ML-HSE06 hybrid DFT gives H on Cu's site in K14Mn15Cu7H7S29 (Cm) (remark: further charges may be stable) a (0/−) acceptor level above the valence band of 1.50 eV.